Properties predicted by machine learning for possibly hypothetical materials (not calculations).

- R-3c GaF3(01-12) covered by Pm-3m NdHg(100): ML-r²SCAN+rVV10 (remark: this method failed a lab check) ideal work of separation (W_sep) 2.91 J/m^2